Calculated results with some random noise added

With approximate HSE06 hybrid DFT, we obtain for a Ti-for-Hf substitution adjacent to a vacancy on the Hf sublattice in ferroelectric orthorhombic HfO₂ (remark: the host may rearrange around Ti_Hf–v_Hf(0); the host may rearrange around Ti_Hf–v_Hf(-1); Ti_Hf–v_Hf can rearrange into a lower defect) a transition level ε(-/0) measured from the VBM of 2.33 eV.